Approximate values: calculated results with some random noise added.

The approximate r²SCAN prediction for the ideal work of separation with unrelaxed surfaces of crystalline HfAlN2/amorphous Al2O3, interfacial oxygen 4.5 nm⁻² (remark: a learned potential made the glass) is about 4.19 J/m².
Our approximate r²SCAN estimate of the ideal work of separation with unrelaxed surfaces for Ti3Be/amorphous SiO2 (remark: a learned potential made the glass) is 3.69 J/m².
The value we adopt for the approximate r²SCAN ideal work of separation with unrelaxed surfaces of Ga/amorphous SiO2 (remark: a learned potential made the glass) is about 0.00 J/m².
For crystalline Cr/amorphous ZrO2 (remark: a learned potential made the glass), approximate r²SCAN gives the ideal work of separation with unrelaxed surfaces as about 3.38 J/m².
The approximate r2SCAN+rVV10 prediction for the work of separation without relaxation of ML ZrNCl in contact with Td-MoTe2 is 0.17 J/m².
Within the approximate r2SCAN+rVV10 approximation, the work of separation without relaxation for monolayer SnO on ZrN(100) takes the value about 1.09 J/m².
For a system consisting of Pt3Co on amorphous Al2O3 (remark: a learned potential made the glass), the approximate r²SCAN ideal work of separation with unrelaxed surfaces is about 1.3 J/m².
Result for ML MoSi2N4 in contact with HfTe2, approximate r2SCAN+rVV10 level, work of separation without relaxation: 0.61 J/m².
Modelling largely disordered Pb on amorphous Al2O3 with 2 O/nm² between them (remark: a learned potential made the glass) with approximate r²SCAN, one finds that the ideal work of separation with unrelaxed surfaces is 1.5 J/m².
Modelling ML SnO in contact with Co (10-10) (remark: the sheet didn't stay whole) with approximate r2SCAN+rVV10, one finds that the work of separation without relaxation is about 1.9 J/m².
As for ML SnO in contact with Co (10-10) (remark: the sheet didn't stay whole), the work of separation without relaxation with approximate r2SCAN+rVV10 comes out at about 1.80 J/m².
We report the approximate r²SCAN ideal work of separation with unrelaxed surfaces for crystalline TiC on amorphous ZrO2 with 4.5 O/nm² between them (remark: a learned potential made the glass) as about 4.4 J/m².
Property: ideal work of separation with unrelaxed surfaces; system: Lu3Cd on amorphous ZrO2 (remark: a learned potential made the glass); approximate r²SCAN value: about 4.6 J/m².
In the approximate r2SCAN+rVV10 description of ML GaTe in contact with ZrSiSe, the work of separation without relaxation is 0.0 J/m².
